Estimates, from a fitted model

The ML-estimated electron work function of NiTa<sub>3</sub>Se<sub>6</sub> is close to 4.22 eV.
The ML-estimated electron work function of CeCo8Pt5 is close to 3.99 eV.